These calculated values have been blurred a little, so none is exact.

According to approximate r²SCAN+rVV10 with HSE06 band edges, the electron injection barrier for cubic ZrRu(110) on rhombohedral LaCuO₂(011̄2) (remark: this method failed a lab check: a barrier's change between two metals on one substrate) equals 1.1 eV.
As for TiN(001) on Sc2O3(110) (bixbyite structure), the electron injection barrier with approximate r²SCAN+rVV10 with HSE06 band edges comes out at 0.99 eV.
Our approximate r²SCAN+rVV10 with HSE06 band edges estimate of the electron injection barrier for I4/mmm TiH2(101) on I4/mmm Ca4Bi2O(001) (remark: this method failed a lab check: a barrier's change between two metals on one substrate) is about 1.14 eV.
Evaluating the electron injection barrier for the 1L InSe/Pd(111) interface (remark: this method failed a lab check: a barrier's change between two contacts, against spectra) with approximate r²SCAN+rVV10 with HSE06 band edges gives 0.25 eV.
The approximate r²SCAN with HSE06 band edges prediction for the electron injection barrier of the V₃Si/AlN(0001) contact (remark: this method failed its lab check) is about 1.9 eV.
